Estimates, from a fitted model

Columns: ML-estimated bandgap [eV]; ML-estimated volume per atom [Å³]
rubidium nickel titanium oxide (Rb1.56Ni0.8Ti7.2O16), 2.5 12.36
samarium yttrium lanthanum oxide (SmY0.2La0.8O3) (Pnma), 5.2 15.64
Ag2Zn0.25Cd0.75SiS4, 2.8 21.7
K1.95Cs0.05SnI6, 1.5 41.8
calcium lithium aluminum nitride (CaLiAlN2), 3.7 11.42
ZnAl4As4S, 2.2 22.2
copper gallium chromium oxide (CuGa0.7Cr0.3O2), 2.7 11.21
CuBiCl2O, 1.7 18.91
lithium bismuth selenide (LiBiSe2), 0.21 24.1
Rb3Bi0.8Sb1.2Br9, 2.3 37.2
Fe6HfTi4Se6O10, 0.9 15.01
potassium niobium selenide (K3NbSe4), 2.5 32.5
PrB2BrO4, 5.4 13.83
Ca0.02Eu1.98HoTaO6, 2.0 14.11
strontium lithium tin oxide (SrLi2SnO4), 4.5 12.27
AgCoPtO4, 1.2 11.72
RbTaP2O7.6Se0.4, 3.5 15.93
Al0.7Ga0.3As0.13P0.87, 2.3 20.7
zinc scandium indium sulfide (ZnSc1.4In0.6S4), 2.2 21.1
Co2W0.01Te2.99O8 (C2/c), 3.6 14.51
tantalum chloride (Ta3Cl8), 1.2 22.9
KGeBi3O7, 3.1 16.02
BaIn2Te4, 1.5 37.3
strontium cadmium mercury selenide (SrCd2HgSe4), 1.7 27.1